Estimates, from a fitted model

# ML-estimated band gap [electron volts]
K0.2Li0.8PF6, 10.94
CeH0.92I1.5Br0.5, 2.54
manganese cobalt bromide Mn0.85Co0.15Br2, 4.13
Ga0.7Zn0.3P0.9S0.1, 2.16
LaSeBr, 2.88
Sr3P2, 1.38
aluminum gallium indium selenide Al0.8622Ga0.0958In0.0394Se1.0026, 2.40
CoGa1.6Gd0.4O4, 3.07
BiSeCl, 1.52
Bi0.04Pb0.98S0.0018Se0.98Te0.0582, 0.21
chromium ruthenium iodide CrRuI6, 0.71
Cu3NbS2.42Se1.58, 2.27
hafnium titanium oxide Hf0.96Ti0.04O2, 4.76
MnRh4S8Zn, 1.07
cesium platinum selenide Cs8Pt3Se7, 1.69
silver aluminum lead selenide AgAlPbSe3, 1.61